Estimates, from a fitted model

compound | ML-estimated forbidden gap [eV]
K6Ta2.96Nb1.04S22, 1.9
Cr0.94Eu0.06LiPb2O6 [P-1], 2.0
Ta0.22Hf0.78N0.5O1.5, 2.9
HgK2S2, 2.8
Li0.85Cu0.15LaSiTe4 [Ama2, orthorhombic], 1.1
AlIn7Sb8 [F-43m], 0.43
CeTeBr, 1.9
NiMoNd2O6, 0.69
InAg1.645Li0.105Sb5.75Se11, 0.9
Al9Ta3TeO24, 4.9
Ba0.87Ca0.13S, 3.6
SbSeCl, 2.0
Na2Rb0.7Cs0.3As, 0.8
NiGa2Mg4Te8, 1.1
HgMgGeSe4 [Ama2, orthorhombic], 1.9
ZrLiEuSe4, 1.2
Sc2SO4, 4.0
CdSn0.95Ge0.05Sb2, 0.10
Br2S7O, 2.5
Cs2PtBr6O18, 2.7
CuTb2CsSe4, 1.6
GdCdClO2, 4.0
NiMnCr2O6, 1.4
SrCl1.3F0.7 [Fm-3m], 7.9